Estimated by a model fitted to DFT

1. film of In (110) (I4/mmm) on Ag₂GeO₃ (001) (P2₁2₁2₁): ML-estimated r2SCAN+rVV10 (remark: this method failed a lab check: work of separation) work of separation per unit area 1.9 J m⁻²
2. film of PtSb (101̄0) (P6₃/mmc) on WC (101̄0) (P6̄m2): ML-estimated r2SCAN+rVV10 work of separation per unit area 1.5 J m⁻²
3. film of TiB₂ (101̄2) (P6/mmm) on Ag₃AsS₃ (112̄0) (R3c): ML-estimated r2SCAN+rVV10 (remark: this method failed a lab check: work of separation) work of separation per unit area 2.7 J m⁻²
4. film of Si (100) (Fd3̄m) on ZrS₂ (0001) (P3̄m1): ML-estimated r2SCAN+rVV10 work of separation per unit area 0.6 J m⁻²
5. film of Mo (110) (Im3̄m) on Ti₃O (0001) (P3̄1c): ML-estimated r2SCAN+rVV10 work of separation per unit area 5.6 J m⁻²
6. film of ZnS (110) (F4̄3m) on SnTe (110) (Fm3̄m): ML-estimated r2SCAN+rVV10 work of separation per unit area 0.3 J m⁻²
7. film of Bi₁₂GeO₂₀ (110) (I23) on HfO₂ (110) (Fm3̄m): ML-estimated r2SCAN+rVV10 work of separation per unit area 1.5 J m⁻²
8. film of TaSi₂ (101̄1) (P6₄22) on SrCaSi (001) (Pnma): ML-estimated r2SCAN+rVV10 (remark: this method failed a lab check: work of separation) work of separation per unit area 2 J m⁻²
9. film of HoRh (110) (Pm3̄m) on KInTe₂ (211) (I4/mcm): ML-estimated r2SCAN+rVV10 (remark: this method failed a lab check: work of separation) work of separation per unit area 1.4 J m⁻²
10. film of ThSe (100) (Fm3̄m) on Sr₂Ta₂O₇ (010) (Cmcm): ML-estimated r2SCAN+rVV10 (remark: this method failed a lab check: work of separation) work of separation per unit area 0.9 J m⁻²
11. CuZn (110) deposited on PdCoO₂ (011̄2): ML-estimated r2SCAN+rVV10 (remark: this method has passed no lab check, and failed one on pairs that react) interface separation energy 2.2 J m⁻²
12. film of NbPd₃ (001) (I4/mmm) on TiSb₂ (110) (I4/mcm): ML-estimated r2SCAN+rVV10 work of separation per unit area 3.1 J m⁻²